Surrogate-model predictions

compound; functional; remark; work of separation [J/m²]
TiGa3(001)/K2O(111); surrogate r2SCAN+rVV10; this method failed a lab check: work of separation; 0.46